Machine-learning estimates, not calculations

Within ML-estimated HSE06 hybrid DFT, a substitutional As impurity at the Al site paired with a substitutional I impurity at the O site in α-aluminum oxide [#167] is found to have a pair binding energy (EF at the VBM, positive means attraction) of -1.3 eV.